Estimates, from a fitted model

Columns: ML-estimated lattice part of the thermal conductivity [W/mK]; ML-estimated polycrystalline bulk modulus [GPa]
CaCoSb = 3.4, 61
La6RuBr10 = 0.8, 24
CrAs$_{2}$ = 7.4, 120
Te0.95S0.05 (P3121) = 1.2, 20
Sc$_{0.89}$Fe$_{4}$Sb$_{9.616}$P$_{2.404}$ = 1.7, 100
FeCu$_{0.95}$Ag$_{0.05}$Sb$_{6}$ = 2.1, 67
GeCuP = 10, 80
Yb$_{0.94}$Fe$_{3}$CuSb$_{12.07}$ = 1.2, 79
SrTi3Bi4 = 2.3, 61